Pb3CaS4 [Pnma]
functional: ML-r²SCAN+rVV10
remark: without LO-TO splitting
highest Γ-point phonon frequency: 279 cm^-1

BaSeO3 (barium selenite) [Pnma]
functional: ML-r2SCAN
remark: without LO-TO splitting
highest Γ-point phonon frequency: 793 cm^-1

Mo8Gd8Br7ClO32 [P1]
functional: ML-r2SCAN
remark: without LO-TO splitting
highest Γ-point phonon frequency: 991 cm^-1

Ti2ScO5 [Cmc21]
functional: ML-r²SCAN+U
remark: without LO-TO splitting
highest Γ-point phonon frequency: 754 cm^-1

monoclinic praseodymium orthoniobate
functional: ML-r2SCAN
remark: without LO-TO splitting
highest Γ-point phonon frequency: 809 cm^-1

HgBeS2 [I41/amd]
functional: ML-r2SCAN
remark: without LO-TO splitting
highest Γ-point phonon frequency: 548 cm^-1

Ag7Nb8LiRb16Se32 [Pm]
functional: ML-HSEsol
remark: without LO-TO splitting
highest Γ-point phonon frequency: 375 cm^-1

IrRhNiTa [Cmm2]
functional: ML-r2SCAN
remark: without LO-TO splitting
highest Γ-point phonon frequency: 235 cm^-1

triclinic CaGe2O5
functional: ML-r2SCAN
remark: without LO-TO splitting
highest Γ-point phonon frequency: 871 cm^-1

Al3CuTe5 [P1]
functional: ML-r2SCAN
remark: without LO-TO splitting
highest Γ-point phonon frequency: 343 cm^-1

MoW18S35 [P3m1]
functional: ML-r²SCAN+rVV10
remark: without LO-TO splitting
highest Γ-point phonon frequency: 467 cm^-1

Nb3AlO9 [C2/c]
functional: ML-r2SCAN
remark: without LO-TO splitting
highest Γ-point phonon frequency: 1003 cm^-1

Sc3Cs11Ge2Se8S6 [P63]
functional: ML-r2SCAN
remark: without LO-TO splitting
highest Γ-point phonon frequency: 403 cm^-1

HoErNpO6 [P63/mmc]
functional: ML-r²SCAN+U
remark: without LO-TO splitting
highest Γ-point phonon frequency: 719 cm^-1

YIn2I6 [C2/m]
functional: ML-r²SCAN+U
remark: without LO-TO splitting
highest Γ-point phonon frequency: 169 cm^-1

MgCa2H6 [P-3m1]
functional: ML-r2SCAN
remark: without LO-TO splitting
highest Γ-point phonon frequency: 1423 cm^-1

CaIn2O4 (calcium indium oxide) [Pma2]
functional: ML-r2SCAN
remark: without LO-TO splitting
highest Γ-point phonon frequency: 624 cm^-1

Y3LaS6 [R-3]
functional: ML-r2SCAN
remark: without LO-TO splitting
highest Γ-point phonon frequency: 337 cm^-1

HfAgF5 [C2/c]
functional: ML-r2SCAN
remark: without LO-TO splitting
highest Γ-point phonon frequency: 606 cm^-1

MnRbS2 [Fddd]
functional: ML-r2SCAN
remark: without LO-TO splitting
highest Γ-point phonon frequency: 373 cm^-1

Ca2SiO4 [Pnma]
functional: ML-PBE0
remark: without LO-TO splitting
highest Γ-point phonon frequency: 954 cm^-1

RhSbAs [P-1]
functional: ML-r2SCAN
remark: without LO-TO splitting
highest Γ-point phonon frequency: 273 cm^-1

Nb2FeMg2O8 [C2/c]
functional: ML-r²SCAN+U
remark: without LO-TO splitting
highest Γ-point phonon frequency: 822 cm^-1

CuZnSr4Te2O12 [P2/m]
functional: ML-r2SCAN
remark: without LO-TO splitting
highest Γ-point phonon frequency: 742 cm^-1